{"compound": "SiSe₂ (100)/TeO₂ (110) interface", "method": "ML-r²SCAN+rVV10 with HSE06 band edges", "valence-band edge of SiSe₂ above that of TeO₂ [eV]": -0.09}
{"compound": "Fd-3m Mg2GeO4(110) on Pm-3m RbMnF3(110)", "method": "ML-r²SCAN+rVV10 with HSE06 band edges", "valence-band edge of Mg₂GeO₄ above that of RbMnF₃ [eV]": -0.96}
{"compound": "I4/mmm Ba4Sb2O(001) on R-3 SbI3(10-11)", "method": "ML-r²SCAN+rVV10 with HSE06 band edges", "valence-band edge of Ba₄Sb₂O above that of SbI₃ [eV]": 1.72}
{"compound": "Nb₂O₅ (001)/Rb₂Se (111) interface", "method": "ML-r²SCAN+rVV10 with HSE06 band edges", "valence-band edge of Nb₂O₅ above that of Rb₂Se [eV]": -3.65}